Task: estimate the ML-r²SCAN with hybrid band edges result for amorphous Ga0.7Zr0.3O1.65 on 4H-SiC (remark: a learned potential made the glass; this method failed a lab check).
Answer: CBO (Ga0.7Zr0.3O1.65 − 4H-SiC) -0.29 eV

Q: What does ML-r²SCAN+U give for ZrW3O8 in P3m1?
A: The formation enthalpy is -2.42 eV atom⁻¹.